C2/m As2Te3(001) on Ia-3 Sc2O3(100); ML-r2SCAN+rVV10 with HSE06 band edges; E_v(film) - E_v(substrate) 3.1 eV